Ba₅Ga₂TeSe₂S₅ in P2₁, no. 4, evaluated at temperature T = 300 K by ML-r2SCAN+rVV10 → off-diagonal contribution to lattice thermal conductivity in percent 16
InAl₂BiSb₂ in P1̄, no. 2, evaluated at temperature T = 300 K by ML-r2SCAN+rVV10 → off-diagonal contribution to lattice thermal conductivity in percent 1